Machine-learning estimates, not calculations

According to surrogate r2SCAN+rVV10, hexagonal Hf(10-11) covered by bcc Cr(100) has a work of separation of 3.4 J/m^2.
According to surrogate r2SCAN+rVV10, orthorhombic GdAlO3(001) covered by wolframite InNbO4(110) has a work of separation of 2.6 J/m^2.
At the surrogate r2SCAN+rVV10 level, cubic ZrIr3(111) covered by tetragonal Ta5Si3(101) shows a work of separation of 4.9 J/m^2.
At the surrogate r2SCAN+rVV10 level, cubic Mg3NF3(100) covered by cubic FeSi(110) shows a work of separation of 1.3 J/m^2.
At the surrogate r2SCAN+rVV10 level, bcc Ta(110) covered by tetragonal TiSb2(110) shows a work of separation of 3.4 J/m^2.
According to surrogate r2SCAN+rVV10, orthorhombic Zn2SnO4(010) [spinel (110)] covered by half-Heusler LiZnN(110) has a work of separation of 2.4 J/m^2.
At the surrogate r2SCAN+rVV10 level, Ag(111) on IrO2(101) (rutile structure) (remark: this method has passed no lab check, and failed one on pairs that react) shows a work of separation of 1.5 J/m^2.
According to surrogate r2SCAN+rVV10, body-centered tetragonal In(001) covered by cubic V3Si(111) has a work of separation of 2.7 J/m^2.
At the surrogate r2SCAN+rVV10 level, hexagonal Ta2GaC(0001) covered by hexagonal NbB2(0001) shows a work of separation of 6.7 J/m^2.
According to surrogate r2SCAN+rVV10, trigonal Li2CeP2(0001) covered by zircon-type CaCrO4(101) has a work of separation of 1 J/m^2.
According to surrogate r2SCAN+rVV10, rhombohedral BaTiO3(11-20) covered by cubic Ir(100) (remark: this method failed a lab check: work of separation) has a work of separation of 1.6 J/m^2.
According to surrogate r2SCAN+rVV10, rock-salt NdTe(100) covered by cubic BaNbO3(100) has a work of separation of 1.3 J/m^2.
At the surrogate r2SCAN+rVV10 level, the interface between Pd(001) and BiOCl(001) (remark: this method failed a lab check: a work of adhesion's change between two substrates) shows a work of separation of 0.7 J/m^2.
At the surrogate r2SCAN+rVV10 level, trigonal Ta2C(01-11) covered by hexagonal VP(10-10) shows a work of separation of 2.9 J/m^2.
At the surrogate r2SCAN+rVV10 level, Pm-3m LaSn3(100) on P4/nmm WO3(001) (remark: this method failed a lab check: work of separation) shows a work of separation of 1.4 J/m^2.
At the surrogate r2SCAN+rVV10 level, orthorhombic HfSi(110) covered by cubic TaC(100) shows a work of separation of 2 J/m^2.